Estimates, from a fitted model

For each compound: ML-estimated mean atomic volume [Å³]; ML-estimated melting point [K]; ML-estimated formation energy [eV atom⁻¹]
Fe₂AlBa₅O₁₁ | 15.58 1628 -2.67
Pb2N2CCl2 (P21/c) | 20.6 718 -0.40
Pr0.4Tb0.6B2Ru3 | 13.30 2177 -0.46
GdRb₇As₂S₈Te₂ | 32.7 948 -1.20
NiBa₄Ge₂I₂O₈ | 20.1 1756 -2.41
YHP₄O₁₂ | 12.80 1014 -2.61
Cu₂ErSi | 15.95 1481 -0.53
Rb2NaLaB2O6 | 15.00 1407 -2.75
Sb₀.₈Sn₀.₂ | 29.9 671 -0.03
RbCrP2HO9 (P21/c) | 14.03 747 -2.10
Pt₅K₄Cl₁₆ | 26.3 603 -1.12
TaSe6Br6Cl | 30.3 513 -0.53
Na₂Al₀.₀₅Fe₀.₉₅Br₄ | 27.2 728 -1.42
Eu₂MgGe₃ | 24.6 1312 -0.69
SmAs₀.₃₂P₃.₆₈HO₁₂ | 12.58 1037 -2.56
monoclinic AgH₅C₆SCl₂O₄ (P2₁/c) | 12.90 472 -0.42